According to ML-r2SCAN, tetragonal YPS4 (P43212, No. 96) has an optical dielectric constant calculated with r2SCAN of 5.05. At the ML-r2SCAN level, melt-quenched amorphous Al0.41Ir0.35La0.24 (remark: a learned potential made the glass; the modulus is about 15% above a fully relaxed glass's) shows a Young's modulus E of 84 GPa. According to ML-r2SCAN+rVV10, ML BiOBr on a NbC(100) electrode has a work of separation without relaxation of 0.45 J/m^2. According to ML-r2SCAN, monoclinic K7Li2ICl2O8 (Cm, No. 8) has a high-frequency relative permittivity of 2.58.